Surrogate-model predictions

{"formula": "I4/mcm TiSb2(101) on Fd-3m YPt2(100)", "xc": "ML-estimated r2SCAN+rVV10", "work of separation [J/m²]": 2.65}
{"formula": "Cs₂GeF₆ (111)/LuVO₄ (100) interface", "xc": "ML-estimated r2SCAN+rVV10", "work of separation [J/m²]": 0.23}
{"formula": "PdHg (101)/SrHCl (001) interface", "xc": "ML-estimated r2SCAN+rVV10", "remark": "this method failed a lab check: work of separation", "work of separation [J/m²]": 0.35}
{"formula": "TiB₂ (101̄2)/InTaO₄ (111̄) interface", "xc": "ML-estimated r2SCAN+rVV10", "remark": "this method failed a lab check: work of separation", "work of separation [J/m²]": 2.24}
{"formula": "Cmc21 Si2N2O(110) on P21/m TiS3(001)", "xc": "ML-estimated r2SCAN+rVV10", "work of separation [J/m²]": 0.5}
{"formula": "VP (101̄0)/NdMg₂ (100) interface", "xc": "ML-estimated r2SCAN+rVV10", "work of separation [J/m²]": 2.51}
{"formula": "NdPt₂ (110)/YbPd (110) interface", "xc": "ML-estimated r2SCAN+rVV10", "work of separation [J/m²]": 2.64}
{"formula": "RuAl (100)/ZnO (101̄0) interface", "xc": "ML-estimated r2SCAN+rVV10", "remark": "this method failed a lab check: work of separation", "work of separation [J/m²]": 2.31}
{"formula": "Pm-3m LuPd(100) on I4/mcm Ba3SiO5(001)", "xc": "ML-estimated r2SCAN+rVV10", "remark": "this method failed a lab check: work of separation", "work of separation [J/m²]": 1.28}
{"formula": "Pd₂Si (101̄0)/Tl (101̄0) interface", "xc": "ML-estimated r2SCAN+rVV10", "work of separation [J/m²]": 1.72}
{"formula": "fcc Co (100)/Ta₂O₅ (110) interface", "xc": "ML-estimated r2SCAN+rVV10", "remark": "this method failed a lab check: work of separation", "work of separation [J/m²]": 1.15}
{"formula": "interface between Ba (110) and Y₂SiO₅ (001)", "xc": "ML-estimated r2SCAN+rVV10", "remark": "this method failed a lab check: a work of adhesion's change between two substrates", "work of separation [J/m²]": 1.03}
{"formula": "Fm-3m Co(111) on P4/mmm BaNb7O9(001)", "xc": "ML-estimated r2SCAN+rVV10", "work of separation [J/m²]": 1.68}
{"formula": "Pm-3n V3Sn(110) on Pm-3m PaIr3(110)", "xc": "ML-estimated r2SCAN+rVV10", "work of separation [J/m²]": 6.58}
{"formula": "tetragonal MoO₂ (001)/HfSiS (001) interface", "xc": "ML-estimated r2SCAN+rVV10", "work of separation [J/m²]": 1.66}
{"formula": "Au (111)/W₂C (010) interface", "xc": "ML-estimated r2SCAN+rVV10", "work of separation [J/m²]": 3.32}
{"formula": "Cu (110)/Lu₂Ti₂O₇ (110) interface", "xc": "ML-estimated r2SCAN+rVV10", "remark": "this method failed a lab check: work of separation", "work of separation [J/m²]": 1.14}
{"formula": "P6222 TaGe2(10-10) on P63/m Nb3S4(10-10)", "xc": "ML-estimated r2SCAN+rVV10", "work of separation [J/m²]": 2.42}
{"formula": "ZnSe (110)/Al₅C₃N (0001) interface", "xc": "ML-estimated r2SCAN+rVV10", "work of separation [J/m²]": 0.41}
{"formula": "TiSi₂ (111) (Fddd)/MnAs (101̄0) interface", "xc": "ML-estimated r2SCAN+rVV10", "work of separation [J/m²]": 1.92}
{"formula": "Nb₃Ge (111)/Ge (111) interface", "xc": "ML-estimated r2SCAN+rVV10", "remark": "this method failed a lab check: work of separation", "work of separation [J/m²]": 3.14}
{"formula": "Pnma TiSi(210) on P6/mmm SrPd5(11-21)", "xc": "ML-estimated r2SCAN+rVV10", "work of separation [J/m²]": 3.13}
{"formula": "GdTaO₄ (001)/IrF₃ (011̄2) interface", "xc": "ML-estimated r2SCAN+rVV10", "work of separation [J/m²]": 1.9}
{"formula": "Fm-3m CeO2(110) on Pmc21 AlInN2(100) [wurtzite (11-20)]", "xc": "ML-estimated r2SCAN+rVV10", "work of separation [J/m²]": 1.55}
{"formula": "ZnGeN₂ (100)/CaWO₄ (101) interface", "xc": "ML-estimated r2SCAN+rVV10", "work of separation [J/m²]": 1.09}
{"formula": "Y₄C₅ (010)/AlInN₂ (110) [wurtzite (10-10)] interface", "xc": "ML-estimated r2SCAN+rVV10", "remark": "this method failed a lab check: work of separation", "work of separation [J/m²]": 2.43}
{"formula": "Er₂O₂Se (0001)/CaTe (100) interface", "xc": "ML-estimated r2SCAN+rVV10", "work of separation [J/m²]": 0.51}
{"formula": "I4/mcm Zr2Ni(211) on R-3m MoB2(10-11)", "xc": "ML-estimated r2SCAN+rVV10", "work of separation [J/m²]": 5.53}
{"formula": "Mo₂C (111)/rhombohedral Ga₂O₃ (011̄2) interface", "xc": "ML-estimated r2SCAN+rVV10", "remark": "this method failed a lab check: work of separation", "work of separation [J/m²]": 2.23}
{"formula": "SrSn₂As₂ (0001)/1T'-MoTe₂ (001) interface", "xc": "ML-estimated r2SCAN+rVV10", "work of separation [J/m²]": 0.34}
{"formula": "interface between Re (0001) and Ti-terminated Ti₅Si₃ (0001)", "xc": "ML-estimated r2SCAN+rVV10", "remark": "this method has passed no lab check, and failed one on pairs that react", "work of separation [J/m²]": 4.06}
{"formula": "TiSe₂ (0001)/ZnGa₂O₄ (111) interface", "xc": "ML-estimated r2SCAN+rVV10", "remark": "this method failed a lab check: work of separation", "work of separation [J/m²]": 0.82}